ML estimates for materials that may not exist (not calculations).

LaAc(BO3)2 (C2/c) was studied in ML-DFT-HSE06, where its predicted VBM–CBM gap equals 6.36 eV.